Surrogate-model predictions

Cmcm Pd3S(111) on P63/mmc Ru(0001) by estimated r²SCAN+rVV10 -> W_sep 3.4 J m⁻²
cubic Yb(111)/anti-Ruddlesden-Popper Ca4P2O(110) by estimated r²SCAN+rVV10 (remark: this method failed a lab check: work of separation) -> W_sep 0.9 J m⁻²
rock salt-type NaCl(110)/Pb(001) interface by estimated r²SCAN+rVV10 (remark: this method failed a lab check: a work of adhesion's change between two substrates) -> W_sep 0.3 J m⁻²
tetragonal WSi2(001)/cubic ZnS(110) by estimated r²SCAN+rVV10 (remark: this method failed a lab check: work of separation) -> W_sep 1.3 J m⁻²
fcc Au(111)/hexagonal AlN(0001)B by estimated r²SCAN+rVV10 (remark: this method failed a lab check: work of separation) -> W_sep 1.9 J m⁻²
fcc Rh(100)/orthorhombic YF3(010) by estimated r²SCAN+rVV10 (remark: this method failed a lab check: work of separation) -> W_sep 0.5 J m⁻²
orthorhombic Nb3B4(101)/monoclinic TaS3(10-1) by estimated r²SCAN+rVV10 -> W_sep 2.3 J m⁻²
cubic Mo3Ga(111)/orthorhombic KAuO2(001) by estimated r²SCAN+rVV10 (remark: this method failed a lab check: work of separation) -> W_sep 0.5 J m⁻²
delafossite PtCoO2(0001)/orthorhombic YAlO3(100) by estimated r²SCAN+rVV10 (remark: this method failed a lab check: work of separation) -> W_sep 2.7 J m⁻²
rhombohedral CdCN2(01-12)/cubic TiNiSn(110) by estimated r²SCAN+rVV10 -> W_sep 1.6 J m⁻²
cubic RuAl(110)/tetragonal MoSi2(001) by estimated r²SCAN+rVV10 -> W_sep 4.1 J m⁻²
trigonal IrGe4(0001)/trigonal BaMg2Sb2(0001) by estimated r²SCAN+rVV10 (remark: this method failed a lab check: work of separation) -> W_sep 1.1 J m⁻²
Fm-3m ScB12(111) on P63/mmc Ti2AlC(0001) by estimated r²SCAN+rVV10 -> W_sep 8.4 J m⁻²
tetragonal Pd4S(001)/orthorhombic TcP3(100) by estimated r²SCAN+rVV10 (remark: this method failed a lab check: work of separation) -> W_sep 3.1 J m⁻²
δ-NbN(100)/trigonal PtSe2(0001) by estimated r²SCAN+rVV10 -> W_sep 1.3 J m⁻²
bcc Li(110)/hexagonal perovskite Ba5Nb4O15(0001) by estimated r²SCAN+rVV10 (remark: this method failed a lab check: work of separation) -> W_sep 1.5 J m⁻²